Machine-learning estimates for possibly hypothetical materials (not simulated directly):

amorphous Al76B18Si6 oxynitride with 12% N
functional: ML-r2SCAN with HSE06's shift
remark: a learned potential made the glass; this method failed a lab check
predicted optical band gap (Tauc): 5.59 eV

amorphous As oxynitride with 49% N
functional: ML-r2SCAN with HSE06's shift
remark: a learned potential made the glass; this method failed a lab check
predicted optical band gap (Tauc): 3.21 eV

melt-quenched amorphous 46.5SiO₂·37.2SrO·16.3B₂O₃
functional: ML-r2SCAN with HSE06's shift
remark: a learned potential made the glass; this method failed a lab check
predicted optical band gap (Tauc): 6.45 eV

melt-quenched amorphous 52SiO₂·48CaO
functional: ML-r2SCAN with HSE06's shift
remark: a learned potential made the glass; this method failed a lab check
predicted optical band gap (Tauc): 6.32 eV

amorphous Ge25Te41Se34
functional: ML-r2SCAN with HSE06's shift
remark: a learned potential made the glass; this method failed a lab check
predicted optical band gap (Tauc): 0.92 eV

melt-quenched amorphous 78Bi₂O₃·16B₂O₃·6Y₂O₃
functional: ML-r2SCAN with HSE06's shift
remark: a learned potential made the glass; this method failed a lab check
predicted optical band gap (Tauc): 3.20 eV

melt-quenched amorphous 65.8SiO₂·26.2Al₂O₃·8.1B₂O₃
functional: ML-r2SCAN with HSE06's shift
remark: a learned potential made the glass; this method failed a lab check
predicted optical band gap (Tauc): 6.60 eV

melt-quenched amorphous 59.2HfO₂·19.7Y₂O₃·14.1La₂O₃·7Al₂O₃
functional: ML-r2SCAN with HSE06's shift
remark: a learned potential made the glass; this method failed a lab check
predicted optical band gap (Tauc): 5.52 eV